Approximate values from a learned model for materials that may not exist (not calculations):

IrNb2Zn in P4mm / ML-DFT-r2SCAN / estimated bandgap: 0.00 eV
CuB2O4 in Imma / ML-r2SCAN+U / rigidity modulus: 105 GPa
Li6Lu2CdSeS7 in Fd-3m, Cd_Lu defect / ML-r2SCAN+rVV10 with HSE06 band edges (remark: further charges may be stable) / (0/-) thermodynamic transition level above the valence band edge: 0.43 eV
zirconium diboride contact on β-Ga2O3(100) / ML-DFT-r2SCAN / interfacial energy: -1.19 J m-2
Zn2NiTeO6 in C2/c / ML-r2SCAN+U and HSE06 / static εr: 9.4
ML hafnium disulfide in contact with zirconium silicon selenide / ML-r2SCAN+rVV10 / unrelaxed work of separation W_sep: 0.25 J m-2
Tl11H11Br3O4 in P-1 / ML-DFT-HSE06 / estimated bandgap: 2.07 eV
IrSn contact on zinc telluride (001) / ML-r2SCAN with HSE06 band edges (remark: this method failed a lab check) / n-type Schottky barrier: 1.27 eV
ordered CdTe0.25S0.75 in Pmm2, V_Cd^{0} defect, Cd-rich / ML-r2SCAN+rVV10 / formation energy E_f: 2.78 eV
NbGaSi4Ru3Pt in P31m, Ga interstitial migration, path: the easiest / ML-r2SCAN on a learned potential's paths / migration barrier: 0.60 eV
Rb6Y2Co3Sb6Se21 in P-1 / ML-DFT-r2SCAN / ΔEf: -0.87 eV per atom
glassy Co0.6Zr0.18B0.22 / ML-DFT-r2SCAN (remark: a learned potential made the glass) / density ρ: 7.81 g/cm³
Zr0.26Ni0.1Se0.64 glass / ML-r2SCAN+rVV10 (remark: a learned potential made the glass) / Young's modulus of elasticity: 43.4 GPa
glassy Fe0.61Hf0.2Co0.19 / ML-DFT-r2SCAN (remark: a learned potential made the glass; the modulus is about 15% above a fully relaxed glass's) / Young's modulus of elasticity: 136 GPa
AlHfSiOxNy glass (Al:Hf:Si = 51:33:16, O:N = 60:40) / ML-r2SCAN+rVV10 (remark: a learned potential made the glass) / formation energy: -2.52 eV per atom
Al9FeCu2 in Cccm / ML-DFT-r2SCAN / bulk resistivity at room temperature: 22.4 uOhm cm
La2BaGa2O7 in R3 / ML-DFT-r2SCAN / me*: 0.50 m_0
B0.93Ba0.07O1.465 glass / ML-DFT-r2SCAN (remark: a learned potential made the glass) / static dielectric constant: 4.67
La0.5Y0.5Al0.75In0.25O3/Ba0.5Sr0.5ZrO3 on SrZr0.25Sn0.75O3(001) / an ML model of a dielectric-dependent hybrid with spin–orbit coupling (remark: this method failed a lab check) / valence band offset (first layer relative to the second layer): 0.32 eV
Ti3Tc2Sn in Cmmm / ML-DFT-r2SCAN / ΔEf: -0.51 eV per atom
amorphous Ge38Te38Se24 / ML-r2SCAN+rVV10 (remark: a learned potential made the glass) / Young's modulus of elasticity: 22.2 GPa
orthorhombic platinum silicide (100)/hexagonal tungsten carbide (10-10) junction / ML-r2SCAN+rVV10 (remark: this method failed a lab check) / work of separation per unit area: 3.37 J m-2
titanium aluminide (101)–Sn-terminated strontium stannate (010) interface / ML-r2SCAN+rVV10 (remark: this method failed a lab check) / interface separation energy: 3.33 J m-2
As2ZnO4 in P4/ncc, V_O^{0} defect, O-rich / ML-DFT-r2SCAN / formation energy E_f: 3.54 eV
In0.1875Al0.8125Sb/GaAs on In0.1875Ga0.8125Sb(001) / ML-HSE06 with spin–orbit coupling (remark: this method failed a lab check) / conduction band offset (second layer relative to the first layer): -1.32 eV
RaHgSn2O6 in Pmn2_1, (010) surface plane, from the bulk band edges / ML-DFT-HSE06 / ionization potential (IP): 6.90 eV
Na3F2 in R-3m, (0001) surface plane / ML-DFT-r2SCAN / E_vac − EF: 3.45 eV
Cs2PdTe2 in Pmmn, H_i defect / an ML model of the study of a defect (r2SCAN+rVV10, against HSE06's band edges, with one trapped carrier's self-interaction removed) (remark: further charges may be stable) / defect formation enthalpy at mid-gap EF under the growth conditions most favourable to the defect: 1.68 eV
KZr2Ti8N4O11 in P3m1 / ML-DFT-HSE06 / estimated bandgap: 0.00 eV
RbAu(OH)4 in I222 / ML-r2SCAN+rVV10 / mh*: 5.3 m_0
ScMnIn in Cmcm / ML-DFT-r2SCAN / ΔEf: -0.30 eV per atom
Sc3As2PO12 in Pmmn / ML-r2SCANh / ε∞: 3.20